Estimates, from a fitted model

# ML-estimated fundamental band gap [electron-volts]; ML-estimated shear modulus G [GPa]; ML-estimated volume per atom [Å³]
Ge0.92Sn0.08Se2: 2.21, 13, 27.9
Mo0.04W0.96S2: 2.07, 42, 17.74
Tb2S2.97Se0.03: 2.71, 39, 22.0
In0.7Ga0.3CuSe2: 1.15, 24, 23.5
Mn0.4Zn0.6GeN2: 2.70, 80, 11.92
C2CaO6Pb2: 3.85, 26, 14.02
RbPb0.11Ge0.89Br3: 2.39, 6.7, 35.3
Li8SiTe6: 2.30, 11, 24.8